crystal  space group  theory  reflectivity (633 nm) [%]
Au2 Cd1 Ir2 Pd1  R-3m  ML-r2SCAN  67.1
Ti3Co2Pd2As4  Pm  ML-r2SCAN  51.3
Ba4 O10 Ta3  I4/mmm  ML-r2SCAN  44.0
Ca6AgZr5  I212121  ML-r2SCAN  59.1